Machine-learning estimates for known or invented materials

Rh2CuSe6 (C2/m) / ML-DFT (r2SCAN) / lowest plasma frequency 1.77 eV
SrPdNb3 (No. 107) / ML-DFT (r2SCAN) / lowest plasma frequency 2.72 eV
CaIrSiN (No. 129) / ML-DFT (r2SCAN) / lowest plasma frequency 1.27 eV
Ba6SeN2 (No. 12) / ML-r2SCAN+rVV10 / lowest plasma frequency 0.76 eV